Output of a DFT surrogate for known or invented materials.

Q: What does ML-HSE give for non-crystalline Si–Mg–Ta–La–O (17.4 at.% Si, 17 at.% Mg, 3.1 at.% Ta, 1.2 at.% La and 61.3 at.% O) (remark: a learned potential made the glass)?
A: The estimated band gap including tail states is 5.42 eV.

Task: estimate the ML-r²SCAN+D3 result for non-crystalline GeSbSe (atomic ratio Ge:Sb:Se = 17:19:64) (remark: a learned potential made the glass).
Answer: estimated band gap excluding tail states 1.71 eV

Task: estimate the ML-HSE result for non-crystalline GaSiSeS (atomic ratio Ga:Si:Se:S = 12:18:25:45) (remark: a learned potential made the glass).
Answer: estimated band gap excluding tail states 2.76 eV

Q: What does ML-r²SCAN give for non-crystalline Ta–Al–O (17.2 at.% Ta, 15.9 at.% Al and 66.9 at.% O) (remark: a learned potential made the glass)?
A: The estimated band gap including tail states is 3.77 eV.